# ML estimates (not first-principles results)

amorphous Hf82Sr12Al6 oxynitride with 93% N
functional: ML-r²SCAN with HSE06's shift
remark: a learned potential made the glass; this method failed a lab check
predicted Tauc bandgap E_g: 2.77 eV

glassy Al0.74Si0.26O0.83N0.53
functional: an ML model of a learned potential
mass density (ρ): 2.93 g/cm^3

glassy B2O3–SiO2–WO3 (36.1 mol% B2O3, 43.5 mol% SiO2, 20.4 mol% WO3)
functional: ML-DFT (r2SCAN)
remark: a learned potential made the glass
zero-frequency dielectric constant: 4.54

In0.4375Ga0.5625As/AlAs0.375Sb0.625 heterojunction, strained to GaP (001)
functional: ML-HSE06 + SOC
remark: this method failed a lab check
ΔE_c (AlAs0.375Sb0.625 relative to In0.4375Ga0.5625As): -0.08 eV

amorphous SiO2/HfO2 with a mixed-oxide dipole layer (50% In, 50% Mg)
functional: ML-DFT (r2SCAN)
remark: a learned potential made the glass; this method failed a lab check; the HfO2 is largely crystalline
V_th shift: -0.270 V

Ru3Ta in contact with a-Al2O3
functional: ML-DFT (r2SCAN)
remark: a learned potential made the glass
unrelaxed work of adhesion: 1.98 J/m^2

ferrous disulfide (FeS2) (Pnnm, No. 58), (1 1 0)-oriented surface
functional: ML-DFT (r2SCAN)
E_surf: 1.41 J/m^2

Fe3MoO6 (Cm, No. 8)
functional: ML-r²SCAN+U
remark: without LO-TO splitting
highest phonon wavenumber at q = 0 (without LO–TO splitting): 734 cm⁻¹

Bi(0001)/TiB(210) (FeB structure) interface
functional: ML-r²SCAN+rVV10
remark: this method failed a lab check
work of separation (WoS): 1.37 J/m^2

MgWO4·H2O (Pnma, No. 62)
functional: ML-hybrid DFT (HSE06)
remark: without LO-TO splitting
highest phonon wavenumber at q = 0 (without LO–TO splitting): 3701 cm⁻¹

glassy Al2O3–HfO2–SiO2 (30.7 mol% Al2O3, 53.6 mol% HfO2, 15.7 mol% SiO2)
functional: ML-DFT (r2SCAN)
remark: a learned potential made the glass
zero-frequency dielectric constant: 11.9

Os(0001)/monolayer HfSe2
functional: ML-r²SCAN+rVV10 with HSE06 band edges
remark: this method failed a lab check
Schottky barrier Φ_n: 0.32 eV

In(101)/Y2SiO5(−111) (X2 oxyorthosilicate structure) interface
functional: ML-r²SCAN+rVV10
remark: this method failed a lab check
work of separation (WoS): 0.68 J/m^2

Tl2CaTa2O7 (C2/m, No. 12)
functional: ML-r²SCAN+rVV10
m_h*: 1.25 m_e

cadmium aluminum oxide (CdAl2O4) (Pnma, No. 62), (1 0 1)-oriented surface
functional: ML-DFT (r2SCAN)
valence band maximum below the vacuum level: 6.36 eV

largely disordered La in contact with a-ZrO2
functional: ML-DFT (r2SCAN)
remark: a learned potential made the glass; this method failed a lab check
WF_eff: 3.56 eV